Approximate values from a learned model for known or invented materials (not first-principles results).

In<sub>0.375</sub>Ga<sub>0.625</sub>As<sub>0.875</sub>Sb<sub>0.125</sub>/Al<sub>0.25</sub>Ga<sub>0.75</sub>As<sub>0.0625</sub>Sb<sub>0.9375</sub> heterojunction, strained to AlSb (001) | ML-HSE06 + SOC | predicted bandgap of the first layer: 0.14 eV
Al<sub>0.3125</sub>Ga<sub>0.6875</sub>P<sub>0.25</sub>Sb<sub>0.75</sub>/In<sub>0.1875</sub>Al<sub>0.8125</sub>As<sub>0.8125</sub>P<sub>0.1875</sub> heterojunction, strained to InP (001) | ML-HSE06 + SOC | predicted bandgap of the first layer: 1.1 eV
GaAs<sub>0.125</sub>P<sub>0.875</sub>/Al<sub>0.5</sub>Ga<sub>0.5</sub>As<sub>0.4375</sub>Sb<sub>0.5625</sub> heterojunction, strained to GaAs (001) | ML-HSE06 + SOC | predicted bandgap of the first layer: 1.6 eV
Mg<sub>0.125</sub>Zn<sub>0.875</sub>O/In<sub>0.0625</sub>Ga<sub>0.9375</sub>N heterojunction, strained to Al<sub>0.35</sub>Ga<sub>0.65</sub>N (10−10) | ML-HSE06 + SOC | predicted bandgap of the first layer: 2.8 eV
GaSb/MgSe heterojunction, strained to InAs<sub>0.875</sub>P<sub>0.125</sub> (001) | ML-HSE06 + SOC | predicted bandgap of the first layer: 0.6 eV
Ge/In<sub>0.3125</sub>Al<sub>0.6875</sub>As<sub>0.3125</sub>P<sub>0.6875</sub> heterojunction, strained to InP (110) | ML-HSE06 + SOC | predicted bandgap of the first layer: 0.22 eV
In<sub>0.375</sub>Ga<sub>0.625</sub>As/Zn<sub>0.875</sub>Mg<sub>0.125</sub>S<sub>0.125</sub>Se<sub>0.875</sub> heterojunction, strained to ZnSe (001) | ML-HSE06 + SOC | predicted bandgap of the first layer: 0.8 eV
AlAs<sub>0.25</sub>Sb<sub>0.75</sub>/In<sub>0.125</sub>Al<sub>0.875</sub>As heterojunction, strained to GaSb (110) | ML-HSE06 + SOC | predicted bandgap of the first layer: 1.5 eV
Zn<sub>0.375</sub>Mg<sub>0.625</sub>S<sub>0.5</sub>Te<sub>0.5</sub>/In<sub>0.5</sub>Al<sub>0.0625</sub>Ga<sub>0.4375</sub>Sb heterojunction, strained to AlAs<sub>0.5</sub>Sb<sub>0.5</sub> (110) | ML-HSE06 + SOC | predicted bandgap of the first layer: 2.5 eV
Zn<sub>0.3125</sub>Hg<sub>0.6875</sub>Se/AlAs<sub>0.9375</sub>Sb<sub>0.0625</sub> heterojunction, strained to InAs<sub>0.0625</sub>P<sub>0.9375</sub> (110) | ML-HSE06 + SOC | predicted bandgap of the first layer: 0.40 eV
GaP<sub>0.3125</sub>Sb<sub>0.6875</sub>/Ge<sub>0.875</sub>Sn<sub>0.125</sub> heterojunction, strained to GaAs (001) | ML-HSE06 + SOC | predicted bandgap of the first layer: 0.8 eV
In<sub>0.625</sub>Ga<sub>0.375</sub>As<sub>0.75</sub>Sb<sub>0.25</sub>/ZnTe heterojunction, strained to GaSb (001) | ML-HSE06 + SOC | predicted bandgap of the first layer: 0.16 eV
In<sub>0.3125</sub>Al<sub>0.25</sub>Ga<sub>0.4375</sub>As<sub>0.25</sub>P<sub>0.75</sub>/In<sub>0.25</sub>Ga<sub>0.75</sub>As heterojunction, strained to In<sub>0.25</sub>Al<sub>0.75</sub>As (001) | ML-HSE06 + SOC | predicted bandgap of the first layer: 1.8 eV
InAs0.875Sb0.125/Hg0.125Zn0.375Mg0.5Se on InP(110) | ML-HSE06 + SOC | predicted bandgap of the first layer: 0.18 eV
AlAs<sub>0.1875</sub>P<sub>0.8125</sub>/Al<sub>0.75</sub>Ga<sub>0.25</sub>As heterojunction, strained to GaAs (001) | ML-HSE06 + SOC | predicted bandgap of the first layer: 1.9 eV
In<sub>0.3125</sub>Ga<sub>0.6875</sub>As/In<sub>0.5625</sub>Al<sub>0.4375</sub>P heterojunction, strained to In<sub>0.375</sub>Ga<sub>0.625</sub>As (001) | ML-HSE06 + SOC | predicted bandgap of the first layer: 0.7 eV
Si<sub>0.59375</sub>Ge<sub>0.40625</sub>/Si<sub>0.53125</sub>Ge<sub>0.46875</sub> heterojunction, strained to Si<sub>0.375</sub>Ge<sub>0.625</sub> (001) | ML-HSE06 + SOC | predicted bandgap of the first layer: 0.9 eV
In<sub>0.125</sub>Al<sub>0.875</sub>As<sub>0.0625</sub>P<sub>0.9375</sub>/AlAs heterojunction, strained to GaAs (110) | ML-HSE06 + SOC | predicted bandgap of the first layer: 2.1 eV
In<sub>0.0625</sub>Al<sub>0.9375</sub>Sb/In<sub>0.25</sub>Al<sub>0.75</sub>Sb heterojunction, strained to AlSb (110) | ML-HSE06 + SOC | predicted bandgap of the first layer: 1.5 eV
GaAs<sub>0.3125</sub>Sb<sub>0.6875</sub>/In<sub>0.1875</sub>Ga<sub>0.8125</sub>As<sub>0.125</sub>Sb<sub>0.875</sub> heterojunction, strained to InP (001) | ML-HSE06 + SOC | predicted bandgap of the first layer: 0.6 eV
InAs<sub>0.875</sub>P<sub>0.125</sub>/InAs<sub>0.25</sub>Sb<sub>0.75</sub> heterojunction, strained to InP (001) | ML-HSE06 + SOC | predicted bandgap of the first layer: 0.45 eV
Hg<sub>0.25</sub>Zn<sub>0.75</sub>Se/In<sub>0.375</sub>Al<sub>0.625</sub>As heterojunction, strained to AlAs<sub>0.4375</sub>P<sub>0.5625</sub> (001) | ML-HSE06 + SOC | predicted bandgap of the first layer: 1.5 eV
In<sub>0.625</sub>Ga<sub>0.375</sub>As/GaAs<sub>0.375</sub>P<sub>0.3125</sub>Sb<sub>0.3125</sub> heterojunction, strained to In<sub>0.25</sub>Ga<sub>0.75</sub>As (001) | ML-HSE06 + SOC | predicted bandgap of the first layer: 0.6 eV
Al<sub>0.0625</sub>Ga<sub>0.9375</sub>As<sub>0.0625</sub>Sb<sub>0.9375</sub>/In<sub>0.1875</sub>Al<sub>0.8125</sub>As<sub>0.1875</sub>Sb<sub>0.8125</sub> heterojunction, strained to In<sub>0.375</sub>Ga<sub>0.625</sub>Sb (001) | ML-HSE06 + SOC | predicted bandgap of the first layer: 0.30 eV
GaAs<sub>0.25</sub>Sb<sub>0.75</sub>/GaAs<sub>0.1875</sub>Sb<sub>0.8125</sub> heterojunction, strained to GaSb (001) | ML-HSE06 + SOC | predicted bandgap of the first layer: 0.34 eV
In<sub>0.0625</sub>Ga<sub>0.9375</sub>P/AlSb heterojunction, strained to GaSb (001) | ML-HSE06 + SOC | predicted bandgap of the first layer: 0.33 eV
Hg0.5Cd0.5Te/Hg0.3125Cd0.625Mg0.0625Se0.0625Te0.9375 on ZnTe(001) | ML-HSE06 + SOC | predicted bandgap of the first layer: 0.38 eV
In<sub>0.3125</sub>Al<sub>0.6875</sub>As<sub>0.3125</sub>P<sub>0.6875</sub>/In<sub>0.25</sub>Al<sub>0.75</sub>As<sub>0.25</sub>P<sub>0.75</sub> heterojunction, strained to GaAs (001) | ML-HSE06 + SOC | predicted bandgap of the first layer: 2.1 eV
Cd<sub>0.25</sub>Mg<sub>0.75</sub>S<sub>0.9375</sub>Se<sub>0.0625</sub>/In<sub>0.4375</sub>Al<sub>0.5625</sub>As<sub>0.375</sub>P<sub>0.625</sub> heterojunction, strained to GaAs (001) | ML-HSE06 + SOC | predicted bandgap of the first layer: 3.5 eV
Zn<sub>0.375</sub>Cd<sub>0.625</sub>Se/In<sub>0.4375</sub>Al<sub>0.5625</sub>As heterojunction, strained to InP (001) | ML-HSE06 + SOC | predicted bandgap of the first layer: 1.6 eV
In<sub>0.0625</sub>Ga<sub>0.9375</sub>P/Al<sub>0.375</sub>Ga<sub>0.625</sub>As<sub>0.75</sub>P<sub>0.25</sub> heterojunction, strained to GaP (001) | ML-HSE06 + SOC | predicted bandgap of the first layer: 2.2 eV
In0.6875Ga0.3125As/Al0.625Ga0.375As0.4375Sb0.5625 on GaAs(001) | ML-HSE06 + SOC | predicted bandgap of the first layer: 0.52 eV